Properties predicted by machine learning for real and hypothetical materials:

SrP [P-62m, #189], P vacancy, in the growth that favours it most by ML-r2SCAN+rVV10 with HSE06 band edges (remark: further charges may be stable) -> formation energy with Fermi level in mid gap 0.73 eV